Neither calculated nor measured, every value below is a machine-learned model's estimate of what the named method would find. Some random noise has been added.

At the ML-estimated r2SCAN level, the segregation energy (final minus initial energy as the dopant leaves the semiconductor interior for the best interface site) for an extra Cu atom between lattice sites sitting between the amorphous Al2Hf2O7 film and the Si(001) surface (remark: an idealized interface; a learned potential made the glass) is about -0.3 eV.
According to ML-estimated r2SCAN+rVV10, the work of separation (relaxed separated slabs minus the joined interface, per unit area, with the impurity on its preferred side) for an interface holding 1.2e15 C atoms per square centimetre between Os(0001) and Nb2O5(111) (B-type pentoxide structure) (remark: this method failed a lab check: a work of adhesion's change between two substrates) equals about 1.43 J/m².
The short answer is that the ML-estimated HSE06 pair binding energy (energy of the isolated neutral defects minus that of the neutral pair) for Br occupying one Se site immediately neighbouring one Br atom in place of a host Se atom in zinc-blende ZnSe is about 0.5 eV.
At the ML-estimated r2SCAN+rVV10 level, the interfacial work of separation (both surfaces relaxed, impurity retained by the one that binds it more strongly) for the Pb(111)/Zr-ended 211 MAX-type Zr2SnC(0001) boundary decorated with Ti at a dose of 4.4e14 cm^-2 (remark: this method has passed no lab check, and failed one on pairs that react) is 2.8 J/m2.
Going by ML-estimated HSE06, the capture energy (drop in energy on adding one neutral interstitial to the neutral cluster) for Ge containing an extra Ti atom between lattice sites attached to a vacant site bordered by one In in substitutional positions should be about 2.10 eV.
Evaluating the defect-defect binding energy for the Pt interstitial and the Fe_Sn substitutional defect on neighbouring sites in SnO (P4/nmm) (remark: all defects neutral) with ML-estimated HSE06 gives 1.26 eV.
This section concerns Br on the N sublattice directly beside Au substituting for Si in Si3N4 (P63/m), whose neutral-state binding energy in ML-estimated HSE06 is 7.3 eV.
